Surrogate-model predictions (not simulated directly).

With ML-DFT (r2SCAN), we obtain for SrAg₂Bi₂Se₆ (C2/m, no. 12) an elastic stiffness C33 of 57 GPa.
With ML-r2SCAN+rVV10, we obtain for SrTa₂F₁₂ (P-1, no. 2) an elastic stiffness C33 of 55 GPa.
With ML-DFT (r2SCAN), we obtain for ordered Ba₀.₂₅Sr₀.₂₅Ca₀.₅Al₂O₄ (Imm2, no. 44) an elastic stiffness C33 of 185 GPa.
With ML-DFT (r2SCAN), we obtain for molybdenum hemicarbide (R-3m, no. 166) an elastic stiffness C33 of 474 GPa.
Calculations on dineodymium trisulfide (Pnma, no. 62) with ML-r2SCAN+rVV10 yield an elastic stiffness C33 of 128 GPa.
Calculations on DyIn₈SiSb₃ (I4mm, no. 107) with ML-DFT (r2SCAN) yield an elastic stiffness C33 of 72 GPa.
With ML-DFT (r2SCAN), we obtain for Fe₁₂CoRh₂ (I4/m, no. 87) an elastic stiffness C33 of 281 GPa.
With ML-DFT (r2SCAN), we obtain for Y4ZnFe3 (P4/mmm) an elastic stiffness C33 of 97 GPa.
Calculations on Mg₇NiSi₄O₁₆ (P-1, no. 2) with ML-r2SCAN+U yield an elastic stiffness C33 of 266 GPa.
Calculations on SrIn₉Si₄ (Pmm2, no. 25) with ML-DFT (r2SCAN) yield an elastic stiffness C33 of 70 GPa.
Calculations on permanganate of potash (P2₁/c, no. 14) with ML-r2SCAN+U yield an elastic stiffness C33 of 38 GPa.
With ML-DFT (r2SCAN), we obtain for W₄OsB (P4/mcc, no. 124) an elastic stiffness C33 of 540 GPa.
With ML-DFT (r2SCAN), we obtain for Ca₂IrIn₈ (P4/mmm, no. 123) an elastic stiffness C33 of 99 GPa.
With ML-DFT (r2SCAN), we obtain for CaBaTi2O6 (R3) an elastic stiffness C33 of 202 GPa.
Calculations on Ba₄RhZn₃ (Pmm2, no. 25) with ML-DFT (r2SCAN) yield an elastic stiffness C33 of 26 GPa.
With ML-DFT (r2SCAN), we obtain for LaZr₂Zn₃ (P4/mmm, no. 123) an elastic stiffness C33 of 119 GPa.
With ML-DFT (r2SCAN), we obtain for Y₃Ag₁₁ (Immm, no. 71) an elastic stiffness C33 of 124 GPa.
Calculations on MgTcAuN (Cmcm, no. 63) with ML-DFT (r2SCAN) yield an elastic stiffness C33 of 323 GPa.
Calculations on CuB₄Pt₂Rh (P4/mmm, no. 123) with ML-DFT (r2SCAN) yield an elastic stiffness C33 of 390 GPa.
With ML-DFT (r2SCAN), we obtain for LaTiPt₂Sn₂ (P-3m1, no. 164) an elastic stiffness C33 of 137 GPa.
Calculations on InGaMoO₆ (P321, no. 150) with ML-DFT (r2SCAN) yield an elastic stiffness C33 of 255 GPa.
Calculations on ScCuAsO (P4/nmm, no. 129) with ML-DFT (r2SCAN) yield an elastic stiffness C33 of 112 GPa.
With ML-DFT (r2SCAN), we obtain for BaSrCaNi₂ (R3m, no. 160) an elastic stiffness C33 of 25 GPa.
With ML-DFT (r2SCAN), we obtain for Sc8Si3SbTe4 (Pnnm) an elastic stiffness C33 of 127 GPa.
With ML-DFT (r2SCAN), we obtain for Sr₄RhNi₃ (Pmm2, no. 25) an elastic stiffness C33 of 51 GPa.
With ML-r2SCAN+rVV10, we obtain for Ba3GeAs4 (Pnma) an elastic stiffness C33 of 68 GPa.
With ML-r2SCAN+rVV10, we obtain for Th₃PtSb (Cmmm, no. 65) an elastic stiffness C33 of 138 GPa.
With ML-DFT (r2SCAN), we obtain for Gd2Sm5B4 (Fmmm) an elastic stiffness C33 of 87 GPa.
Calculations on CuNiP2O7 (C2) with ML-DFT (r2SCAN) yield an elastic stiffness C33 of 221 GPa.
Calculations on C₁₅H₁₄F₂O₃S (P-1, no. 2) with ML-r2SCAN+rVV10 yield an elastic stiffness C33 of 21 GPa.
Calculations on S18H32CdN6O8 (C2) with ML-r2SCAN+rVV10 yield an elastic stiffness C33 of 27 GPa.
With ML-DFT (r2SCAN), we obtain for Ru₃RhAl₄ (P4/mmm, no. 123) an elastic stiffness C33 of 365 GPa.